Surrogate-model predictions

Q: What does ML-predicted r2SCAN+rVV10 give for bcc V (111) on top of rhombohedral B (01-12) (remark: this method failed a lab check: work of separation)?
A: The work of interfacial separation is 5.5 J m-2.

Q: What does ML-predicted r2SCAN+rVV10 give for orthorhombic Ba3P4 (010) on top of cubic NaCl (100)?
A: The work of interfacial separation is 0.3 J m-2.

Q: What does ML-predicted r2SCAN+rVV10 give for Pt3Sn (111)/sinoite-type Si2N2O (010) (remark: this method failed its lab check)?
A: The work of separation (WoS) is 2 J m-2.

Q: What does ML-predicted r2SCAN+rVV10 give for cubic NaCl (110) on top of tetragonal CuInS2 (110)?
A: The work of interfacial separation is 0.7 J m-2.

Task: estimate the ML-predicted r2SCAN+rVV10 result for Pnma Ni2Si(100) on P21/c TaON(100) (remark: this method failed a lab check: work of separation).
Answer: work of interfacial separation 1.4 J m-2

Task: estimate the ML-predicted r2SCAN+rVV10 result for W (110)/bismite-type Bi2O3 (010) (remark: this method failed a lab check: a work of adhesion's change between two substrates).
Answer: work of separation (WoS) 1.7 J m-2

Q: What does ML-predicted r2SCAN+rVV10 give for P63/mmc LiO(10-10) on Pnma Ca2Si(001)?
A: The work of interfacial separation is 1 J m-2.

Q: What does ML-predicted r2SCAN+rVV10 give for tetragonal BaMoO4 (001) on top of rhombohedral NaYS2 (10-14)?
A: The work of interfacial separation is 0.9 J m-2.

Q: What does ML-predicted r2SCAN+rVV10 give for orthorhombic CaTi2O4 (010) on top of zircon-type CaCrO4 (110) (remark: this method failed a lab check: work of separation)?
A: The work of interfacial separation is 2.5 J m-2.

Task: estimate the ML-predicted r2SCAN+rVV10 result for cubic HfN (100) on top of tetragonal Y2Ge2O7 (001) (remark: this method failed a lab check: work of separation).
Answer: work of interfacial separation 2 J m-2

Task: estimate the ML-predicted r2SCAN+rVV10 result for cubic TiNiSn (110) on top of tetragonal SrS2 (112).
Answer: work of interfacial separation 2.3 J m-2

Q: What does ML-predicted r2SCAN+rVV10 give for CuZn (110)/Ti-terminated 312 MAX-type Ti3AlC2 (0001) (remark: this method has passed no lab check, and failed one on pairs that react)?
A: The work of separation (WoS) is 3.8 J m-2.

Task: estimate the ML-predicted r2SCAN+rVV10 result for Re (0001)/litharge-type PbO (001) (remark: this method failed a lab check: a work of adhesion's change between two substrates).
Answer: work of separation (WoS) 0.9 J m-2

Q: What does ML-predicted r2SCAN+rVV10 give for rutile IrO2 (101) on top of tetragonal Zr2Ni (110)?
A: The work of interfacial separation is 6.4 J m-2.

Task: estimate the ML-predicted r2SCAN+rVV10 result for orthorhombic RuB2 (110) on top of monoclinic ZrTe3 (10-1).
Answer: work of interfacial separation 1.5 J m-2

Task: estimate the ML-predicted r2SCAN+rVV10 result for hexagonal Zr5Ge3 (10-10) on top of orthorhombic Ca3AsN (100) (remark: this method failed a lab check: work of separation).
Answer: work of interfacial separation 1.6 J m-2

Q: What does ML-predicted r2SCAN+rVV10 give for tetragonal FePd (101) on top of orthorhombic SrGd2O4 (100) (remark: this method failed a lab check: work of separation)?
A: The work of interfacial separation is 1 J m-2.

Task: estimate the ML-predicted r2SCAN+rVV10 result for P6/mmm FeSn(0001) on Fd-3m LaPt2(111).
Answer: work of interfacial separation 3.1 J m-2

Task: estimate the ML-predicted r2SCAN+rVV10 result for F-43m NiMnSb(111) on Fm-3m VH2(111).
Answer: work of interfacial separation 2.6 J m-2

Task: estimate the ML-predicted r2SCAN+rVV10 result for Pm-3m NbIr3(111) on Im-3m Nb(100).
Answer: work of interfacial separation 4.8 J m-2

Task: estimate the ML-predicted r2SCAN+rVV10 result for cubic ZnGa2O4 (110) on top of orthorhombic Rh2S3 (001).
Answer: work of interfacial separation 1.4 J m-2

Q: What does ML-predicted r2SCAN+rVV10 give for trigonal IrGe4 (10-11) on top of orthorhombic Nb3B4 (001)?
A: The work of interfacial separation is 3.6 J m-2.

Q: What does ML-predicted r2SCAN+rVV10 give for Fm-3m K2O(110) on Pnma MoO3(100)?
A: The work of interfacial separation is 0.8 J m-2.

Task: estimate the ML-predicted r2SCAN+rVV10 result for trigonal Sb2Te (0001) on top of pyrochlore Bi2Ir2O7 (111).
Answer: work of interfacial separation 0.9 J m-2

Q: What does ML-predicted r2SCAN+rVV10 give for P63/mmc Li3P(10-10) on R-3m Bi2Se3(0001)?
A: The work of interfacial separation is 0.4 J m-2.

Q: What does ML-predicted r2SCAN+rVV10 give for hexagonal ScTe (10-13) on top of fluorite ThO2 (111) (remark: this method failed a lab check: work of separation)?
A: The work of interfacial separation is 1.1 J m-2.

Q: What does ML-predicted r2SCAN+rVV10 give for P63/mmc Re(0001) on Imma BaPbO3(121) (remark: this method failed a lab check: work of separation)?
A: The work of interfacial separation is 3.5 J m-2.

Q: What does ML-predicted r2SCAN+rVV10 give for hexagonal AuSn (10-11) on top of cubic SrHg (110)?
A: The work of interfacial separation is 1.7 J m-2.

Q: What does ML-predicted r2SCAN+rVV10 give for Pm-3m NiAl(110) on Pnma Ir2Si(010)?
A: The work of interfacial separation is 3.8 J m-2.

Task: estimate the ML-predicted r2SCAN+rVV10 result for Fd-3m YNi2(111) on R-3c RhF3(0001) (remark: this method failed a lab check: work of separation).
Answer: work of interfacial separation 6 J m-2

Task: estimate the ML-predicted r2SCAN+rVV10 result for rock-salt ErAs (100) on top of rock-salt TbAs (100).
Answer: work of interfacial separation 1.8 J m-2

Task: estimate the ML-predicted r2SCAN+rVV10 result for fcc Au (111) on top of hexagonal Pd2Ge (10-10).
Answer: work of interfacial separation 2.3 J m-2